Properties predicted by machine learning for possibly hypothetical materials

Calculations on Al4ZnAg4Pd2Au in P4/mmm, no. 123 with ML-r²SCAN yield a plasma frequency ω_p of 7.08 eV.
Calculations on Ni2AuZn8 in Cmmm, no. 65 with ML-r²SCAN yield a plasma frequency ω_p of 6.52 eV.